Predictions of a model fitted to DFT

With ML-r2SCAN, we obtain for crystalline AuNbN2 on amorphous HfSiO4 (remark: a learned potential made the glass; this method failed a lab check) an EWF of 4.6 eV.

Calculations on AlRh on ZrO2 with ML-r2SCAN (remark: a learned potential made the glass; this method failed a lab check) yield an EWF of 4.1 eV.

With ML-r2SCAN, we obtain for In3Ti on SiO2 (remark: a learned potential made the glass; this method failed a lab check) an EWF of 4.1 eV.

With ML-r2SCAN, we obtain for FeAl on HfO2 (remark: a learned potential made the glass; this method failed a lab check) an EWF of 3.5 eV.